A fitted model's guesses for possibly hypothetical materials:

Within ML-r2SCAN+U, BaFe2Ta2O9 (Fmm2, orthorhombic) is found to have a hole mass of 2.86 m_e. amorphous Co67Mo21B12 was studied in ML-r2SCAN meta-GGA (remark: a learned potential made the glass), where its formation energy equals 0.14 eV/atom. Within ML-r2SCAN+rVV10, monolayer WS2 on Cr(100) is found to have a unrelaxed work of separation of 2.28 J/m². Within ML-r2SCAN meta-GGA, Na2V5S8 (C2/m, monoclinic) is found to have a predicted band gap of 0.00 eV. Ta2Nb21Ge2Pd7 (Cmmm, orthorhombic) was studied in ML-r2SCAN meta-GGA, where its shear modulus equals 67 GPa. glassy Si-Ca-O-N (cation ratio Si:Ca = 51:49, N/(N+O) = 0.72) was studied in ML-r2SCAN+rVV10 (remark: a learned potential made the glass), where its Young's modulus equals 121 GPa. the Td-MoTe2/1L MoSSe (S side down) contact was studied in ML-r2SCAN+rVV10 with HSE06 band edges (remark: this method failed a lab check), where its electron barrier equals 0.42 eV. Within ML-r2SCAN meta-GGA, Sr3Al2Si3 (Pc) is found to have a formation energy of -0.45 eV per atom. The (100) surface plane of KCs2CuO2 (I4mm, tetragonal) (from the bulk band edges) was studied in ML-r2SCAN meta-GGA, where its ionization energy equals 1.98 eV. glassy AlSrOx (Al:Sr = 87:13) was studied in ML-r2SCAN+rVV10 (remark: a learned potential made the glass), where its density equals 3.30 g/cm³. bilayer TaSe2Br2 (space group 12) was studied in ML-r2SCAN+rVV10 (remark: this method failed a lab check), where its work of separation equals 0.231 J/m². Within ML-GW (G0W0 from r2SCAN), MgTeO4 (Pnma, orthorhombic) is found to have a predicted band gap of 4.95 eV. MnFe2 (P63/mmc, hexagonal) was studied in ML-r2SCAN, quasi-harmonic to first order, where its mean linear thermal expansion at 300 K by r2SCAN equals 13.1 10⁻⁶/K. Within ML-r2SCAN+rVV10 with HSE06 band edges, the CoAl (110)–Ca-terminated CaZrO3 (010) (orthorhombic perovskite type) interface is found to have an electron barrier of 1.86 eV. Within ML-HSE06 with spin–orbit coupling, Al0.4375Ga0.5625As/Ge on InP(001) (remark: this method failed a lab check) is found to have an electron barrier from the first layer into the second of -0.45 eV. KAgZrF6 (P312, trigonal) was studied in ML-r2SCAN meta-GGA, where its hole mass equals 42 m_e. ErAs (100) [Fm-3m] on top of PdCoO2 (01-15) [R-3m] was studied in ML-r2SCAN+rVV10 (remark: this method failed a lab check), where its work of separation equals 2.16 J/m². A dilute solid solution of nickel in Mo (Im-3m, cubic) was studied in ML-r2SCAN meta-GGA, where its heat of solution from its element equals 0.87 eV. Within ML-r2SCANh, Zn2AgBiAtCl9 (C2, monoclinic) (remark: without LO-TO splitting) is found to have a highest zone-center phonon of 307 cm⁻¹. Na2SrLaNb5O16 (P4/nmm, tetragonal) was studied in ML-HSE06 hybrid DFT, where its predicted band gap equals 3.15 eV. Within ML-HSE06 hybrid DFT, N vacancy in C20H17N3 (P21) (remark: further charges may be stable) is found to have a transition level above valence band (0/-1) of 3.16 eV. B20H12AgCl3O3 (P-1, triclinic) was studied in ML-r2SCAN+rVV10, where its electron effective mass equals 4.5 electron masses. Within ML-r2SCAN+rVV10, Ba2ZnSiTe5 (Pnma, orthorhombic) is found to have an electron effective mass of 0.65 electron masses. Within ML-HSE06 hybrid DFT, the (100) surface plane of C4H7O3N (Pc, monoclinic) (from the bulk band edges) is found to have an ionization energy of 7.06 eV.